1. Al₂O₃/crystalline IrBa interface, with 2 O/nm² at the interface: ML-r2SCAN (remark: a learned potential made the glass; this method failed a lab check) effective work function 3.17 eV
2. SiO₂/Mg₃Ru interface: ML-r2SCAN (remark: a learned potential made the glass; this method failed a lab check) effective work function 3.26 eV